Machine-learning estimates (not calculations).

| Compound | Symmetry | Theory | Remark | Result |
|---|---|---|---|---|
| non-crystalline As₃₇Ge₁₈Se₃₄Si₁₁ | - | ML-r²SCAN+D3 | a learned potential made the glass | formation energy per atom (ΔEf) -0.1 eV/atom |
| rhombohedral Rb₂SrSb₄O₁₂ | R3̄ | ML-r²SCAN+rVV10 | - | modulus of rigidity 36 GPa |
| 1L zirconium nitride chloride contacted by titanium nitride (110) | - | ML-r²SCAN+rVV10 with HSE06 band edges | this method failed a lab check | n-type barrier height -0.2 eV |
| bilayer TaPtSe5 | - | ML-r²SCAN+rVV10 | this method failed a lab check | work of adhesion (Wad) 0.35 J/m² |